ML-PBEsol predicts that orthorhombic Mn7FeCo7Ge7B (Cmm2, No. 35) has an electron-phonon resistivity at 300 K of 52 uOhm cm.